Estimated by a model fitted to DFT

CoSi(110)/LaNi2(111) by ML-estimated r²SCAN+rVV10 -> work of separation 3.12 J/m²
K2SnCl6(100)/CuBS2(101) by ML-estimated r²SCAN+rVV10 -> work of separation 0.38 J/m²
FeB-structured ZrSi(210)/Ca(001) interface by ML-estimated r²SCAN+rVV10 (remark: this method has passed no lab check, and failed one on pairs that react) -> work of separation 1.69 J/m²
TaO2(100)/cubic C(111) by ML-estimated r²SCAN+rVV10 (remark: this method failed a lab check: work of separation) -> work of separation 2.77 J/m²
Pm-3m ScRh3(110) on Fm-3m Ac(110) by ML-estimated r²SCAN+rVV10 -> work of separation 3.86 J/m²
SrZrN2(10-14)/AgI(110) by ML-estimated r²SCAN+rVV10 -> work of separation 0.68 J/m²
TiTc(100)/CdZnTe2(001) [zincblende (100)] by ML-estimated r²SCAN+rVV10 (remark: this method failed a lab check: work of separation) -> work of separation 2.6 J/m²
RbErS2(10-14)/Rb2ZnCl4(010) by ML-estimated r²SCAN+rVV10 -> work of separation 0.43 J/m²
Ag3Sn(001)/Sm2O2S(01-11) by ML-estimated r²SCAN+rVV10 (remark: this method failed a lab check: work of separation) -> work of separation 0.66 J/m²
YbHg(110)/Rb2PbCl6(110) by ML-estimated r²SCAN+rVV10 (remark: this method failed a lab check: work of separation) -> work of separation 2.62 J/m²
wurtzite-structured AlN(10−10)/Na(110) interface by ML-estimated r²SCAN+rVV10 (remark: this method failed its lab check) -> work of separation 1.01 J/m²
LaPd3(111)/Rb2PtCl6(100) by ML-estimated r²SCAN+rVV10 (remark: this method failed a lab check: work of separation) -> work of separation 0.61 J/m²
Rh(001) on AlN(10−10) (wurtzite structure) by ML-estimated r²SCAN+rVV10 (remark: this method failed its lab check) -> work of separation 3.26 J/m²
R32 Ni3S2(01-12) on P21/c Pt5Se4(001) by ML-estimated r²SCAN+rVV10 -> work of separation 1.62 J/m²
ScGe2(001)/CaZn2P2(10-11) by ML-estimated r²SCAN+rVV10 (remark: this method failed a lab check: work of separation) -> work of separation 1.33 J/m²
ZrB2(0001)/VIr3(111) by ML-estimated r²SCAN+rVV10 -> work of separation 6.17 J/m²
ScAl3(110)/BaSnO3(100) by ML-estimated r²SCAN+rVV10 (remark: this method failed a lab check: work of separation) -> work of separation 2.7 J/m²
HfTe2(0001)/Li2Te(111) by ML-estimated r²SCAN+rVV10 (remark: this method failed a lab check: work of separation) -> work of separation 0.3 J/m²
Pm(0001)/V2B3(111) by ML-estimated r²SCAN+rVV10 -> work of separation 3.3 J/m²
olivine-structured BeAl2O4(101)/Ti(0001) interface by ML-estimated r²SCAN+rVV10 (remark: this method failed a lab check: a work of adhesion's change between two substrates) -> work of separation 2.62 J/m²
SeO2(100)/MnTe(10-12) by ML-estimated r²SCAN+rVV10 -> work of separation 0.75 J/m²
PtGe(011)/V5Si3(110) by ML-estimated r²SCAN+rVV10 -> work of separation 3.45 J/m²
R-3m CdCN2(01-12) on P-3m1 SrMg2N2(10-11) by ML-estimated r²SCAN+rVV10 -> work of separation 0.93 J/m²
I-4 Zr3Te(110) on F-43m GaP(110) by ML-estimated r²SCAN+rVV10 (remark: this method failed a lab check: work of separation) -> work of separation 3.35 J/m²
CuGaTe2(110)/Ba2OTe(001) by ML-estimated r²SCAN+rVV10 -> work of separation 0.34 J/m²
TaB2(10-11)/hexagonal Co(10-11) by ML-estimated r²SCAN+rVV10 -> work of separation 3.93 J/m²
TiB(001)/VN(100) by ML-estimated r²SCAN+rVV10 -> work of separation 4.38 J/m²
NbP(103)/Sr3BiN(110) by ML-estimated r²SCAN+rVV10 (remark: this method failed a lab check: work of separation) -> work of separation 1.11 J/m²
ErSb(100)/CoGa3(001) by ML-estimated r²SCAN+rVV10 -> work of separation 1.91 J/m²
Fe3Si(110)/Co2FeAl(110) by ML-estimated r²SCAN+rVV10 -> work of separation 5.12 J/m²
ZrAl3(001)/Cu3TaSe4(100) by ML-estimated r²SCAN+rVV10 (remark: this method failed a lab check: work of separation) -> work of separation 1.31 J/m²
Pd(110)/Pd7Se2(001) by ML-estimated r²SCAN+rVV10 -> work of separation 2.95 J/m²